Surrogate-model predictions

Fd-3m YRh2(111) on Fm-3m ZrO2(111)
functional: surrogate r²SCAN+rVV10
remark: this method failed a lab check: work of separation
interfacial work of separation: 1.93 J m-2

SrMg₂N₂(101̄1) (P3̄m1) with a CoAl(110) (Pm3̄m) overlayer
functional: surrogate r²SCAN+rVV10
remark: this method failed a lab check: work of separation
interfacial work of separation: 1.05 J m-2

Fm-3m Yb(111) on C2/m ZnV2O6(201)
functional: surrogate r²SCAN+rVV10
remark: this method failed a lab check: work of separation
interfacial work of separation: 3.42 J m-2

Sc(0001) bonded to CaTiO₃(001)
functional: surrogate r²SCAN+rVV10
remark: this method failed a lab check: a work of adhesion's change between two substrates
interfacial work of separation: 2.63 J m-2

P6/mmm YB2(10-11) on Pm-3m LaPd3(111)
functional: surrogate r²SCAN+rVV10
interfacial work of separation: 2.43 J m-2

PaAs₂(001) (P4/nmm) with a TiN(100) (Fm3̄m) overlayer
functional: surrogate r²SCAN+rVV10
interfacial work of separation: 0.92 J m-2

Os(0001) bonded to MoSi₂(101)
functional: surrogate r²SCAN+rVV10
remark: this method has passed no lab check, and failed one on pairs that react
interfacial work of separation: 4.75 J m-2

WSi₂(110) (I4/mmm) with a Zr₅Si₃(0001) (P6₃/mcm) overlayer
functional: surrogate r²SCAN+rVV10
interfacial work of separation: 3.9 J m-2

HoHg(111) (Pm3̄m) with a Nb₅Te₄(110) (I4/m) overlayer
functional: surrogate r²SCAN+rVV10
interfacial work of separation: 1.49 J m-2

PbTe(100) (Fm3̄m) with a TaSi₂(101̄0) (P6₄22) overlayer
functional: surrogate r²SCAN+rVV10
remark: this method failed a lab check: work of separation
interfacial work of separation: 1.4 J m-2

Sn(100) on AlF3(10−10) (rhombohedral trifluoride structure)
functional: surrogate r²SCAN+rVV10
remark: this method failed a lab check: a work of adhesion's change between two substrates
interfacial work of separation: 0.22 J m-2

CuAu(101) on Li2CO3(001) (zabuyelite structure)
functional: surrogate r²SCAN+rVV10
remark: this method failed a lab check: a work of adhesion's change between two substrates
interfacial work of separation: 0.49 J m-2

Ag(100) (Fm3̄m) with a TaN(101̄0) (P6̄2m) overlayer
functional: surrogate r²SCAN+rVV10
interfacial work of separation: 2.61 J m-2

PdSi(011) (Pnma) with a Mo₂B(101) (I4/mcm) overlayer
functional: surrogate r²SCAN+rVV10
interfacial work of separation: 4.28 J m-2

Im-3m Ta(100) on C2/m Lu2Si2O7(110)
functional: surrogate r²SCAN+rVV10
remark: this method failed a lab check: work of separation
interfacial work of separation: 1.84 J m-2

Ti₂GaN(0001) (P6₃/mmc) with a Ni₃C(011̄2) (R3̄c) overlayer
functional: surrogate r²SCAN+rVV10
interfacial work of separation: 5.19 J m-2

Pd₄Se(001) (P4̄2₁c) with a Mg(0001) (P6₃/mmc) overlayer
functional: surrogate r²SCAN+rVV10
interfacial work of separation: 3.35 J m-2

Im-3m W(110) on F-43m CdSe(110)
functional: surrogate r²SCAN+rVV10
remark: this method failed a lab check: work of separation
interfacial work of separation: 1.91 J m-2

P63/mmc NbSe2(0001) on P213 FeSi(110)
functional: surrogate r²SCAN+rVV10
remark: this method failed a lab check: work of separation
interfacial work of separation: 1.13 J m-2

NbN(101̄0) (P6̄m2) with a Ti₂O₃(112̄0) (R3̄c) overlayer
functional: surrogate r²SCAN+rVV10
interfacial work of separation: 2.47 J m-2

K₃OI(100) (Pm3̄m) with a HoHg(100) (Pm3̄m) overlayer
functional: surrogate r²SCAN+rVV10
remark: this method failed a lab check: work of separation
interfacial work of separation: 1.72 J m-2

P6/mmm YbSi2(10-11) on Fm-3m Pt(111)
functional: surrogate r²SCAN+rVV10
interfacial work of separation: 3.91 J m-2

Fm-3m ScSe(100) on Pnma InSbS3(001)
functional: surrogate r²SCAN+rVV10
remark: this method failed a lab check: work of separation
interfacial work of separation: 0.7 J m-2

CdGeAs₂(100) (I4̄2d) with a SrCN₂(011̄2) (R3̄m) overlayer
functional: surrogate r²SCAN+rVV10
interfacial work of separation: 0.59 J m-2